Estimates, from a fitted model

Columns: ML-estimated fundamental band gap [electronvolts]; ML-estimated formation enthalpy [eV/atom]; ML-estimated bulk modulus [GPa]; ML-estimated Debye temperature θ_D [K]
Sn2PdCl6 = 2.42 -1.02 18.1 160
MnBe(GeN2)2 = 3.08 -0.58 189 630
Ba2ScGaTe5 = 0.98 -1.42 32.5 180
Na0.92Li0.08Cl = 8.30 -2.13 25.5 320
Rb2PdO2 (P-3m1, no. 164) = 1.94 -1.21 60 270
Rh2SnGeS6 = 1.40 -0.54 53 280
Na5SbO5 = 3.48 -1.81 55 420
CuSiH2S4 = 3.21 -0.47 37.5 310